Output of a DFT surrogate for real and hypothetical materials (not calculations)

At the ML-r2SCAN+rVV10 level, Al$_3$Sc(111)/B-terminated aluminium diboride-type TaB$_2$(0001) (remark: this method failed a lab check) shows a work of interfacial separation per unit area of 2.88 J/m2.
According to ML-r2SCAN, the (11-20) surface of Ba2Nb2O7 (R32) (from the bulk band edges) has an ionisation energy of 5.99 eV.
At the ML-r2SCAN level, the (001) face of orthorhombic Mg$_2$STe (Pmmn, orthorhombic) shows a surface energy per unit area of 0.29 J/m2.
At the ML-r2SCAN level, the (010) face of monoclinic Cd$_4$Hg$_3$Te$_6$Br$_2$ (Cm, monoclinic) shows a surface energy per unit area of 0.17 J/m2.
At the ML-r2SCAN+rVV10 level, monoclinic Si$_8$H$_6$Br$_3$NO (Pc, monoclinic) shows an average electron effective mass of 1.17 m0.
According to ML-r2SCAN+rVV10, monoclinic Ga$_2$Sr$_3$P$_4$ (P2$_1$/c, monoclinic) (at T = 300 K) has a lattice contribution to thermal conductivity in the isotopically pure limit of 3.02 W/mK.
At the ML-r2SCAN level, glassy As$_{0.27}$Se$_{0.28}$S$_{0.45}$ (remark: a learned potential made the glass) shows a DC dielectric constant of 8.2.
At the ML-HSE06 level, monoclinic Ta$_2$In$_3$O$_6$ (C2/m, monoclinic) shows an estimated band gap of 0.00 eV.
According to an ML model of a dielectric-dependent hybrid + SOC, the LaScO$_3$/Sr$_{0.5}$Pb$_{0.5}$Zr$_{0.25}$Sn$_{0.75}$O$_3$ heterojunction on BaSnO$_3$(001) (remark: this method failed a lab check) has a VBO (LaScO$_3$ relative to Sr$_{0.5}$Pb$_{0.5}$Zr$_{0.25}$Sn$_{0.75}$O$_3$) of -0.43 eV.
According to ML-r2SCAN+rVV10 with HSE06 band edges, a film of Pnma LaYO$_3$(110) on Fd$\bar{3}$m Si(100), lattice match 4 has a VBO (LaYO$_3$ relative to Si) of -3.15 eV.
At the ML model of a dielectric-dependent hybrid + SOC level, the β-Al$_{0.75}$In$_{0.25}$GaO$_3$/β-(Al$_{0.25}$Ga$_{0.75}$)$_2$O$_3$ heterojunction on β-Ga$_2$O$_3$(010) (remark: this method failed a lab check) shows a VBO (β-Al$_{0.75}$In$_{0.25}$GaO$_3$ relative to β-Al$_{0.5}$Ga$_{1.5}$O$_3$) of -0.06 eV.
At the ML-r2SCAN level, the (0001) face of rhombohedral Co$_7$Mn$_2$Er$_3$ (R$\bar{3}$m, rhombohedral) shows a work function of 2.85 eV.